Machine-learning estimates (not calculations):

Formula, Symmetry, Case, Functional, Remark, Ionization potential [eV]
LiCrBO3(OH), Pm, "(011) surface, from the bulk band edges", ML-HSE06 hybrid DFT, -, 6.2
Nd3Ga2Si2Se10Br3, P-1, "(100)-oriented surface, from the bulk band edges", ML-r2SCAN meta-GGA, 4f levels left out, 6.3
AuCu2TaS4, P-42m, "(101)-oriented surface, from the bulk band edges", ML-r2SCAN meta-GGA, -, 5.5
BaGe(BO3)2, R-3c, "(11-20)-oriented surface, from the bulk band edges", ML-HSE06 hybrid DFT, -, 8.1